Values estimated by a neural network for materials that may not exist.

Crystal; Symmetry; Method; Remark; Result
Bi3Pt electrode on amorphous Al2O3; -; ML-r²SCAN; "a learned potential made the glass; this method failed a lab check"; effective workfunction Φ_eff 4.27 eV
LiSrPb2; P4/mmm; ML-r²SCAN; -; B0 33.6 GPa